formula  space group  case  functional  remark  charge-state transition level (0/−) referenced to the VBM [eV]
ZrMo$_2$O$_8$ (zirconium molybdate)  C2/m, No. 12  La atom occupying a Zr lattice site  ML-HSE06  further charges may be stable  0.9